Machine-learning estimates, not calculations

| Crystal | Method | Remark | Work of separation W_sep [J m-2] |
|---|---|---|---|
| I4/mcm Ta2Ni(211) on I-42m Ag2BaGeS4(110) | ML-r²SCAN+rVV10 | this method failed a lab check: work of separation | 2.44 |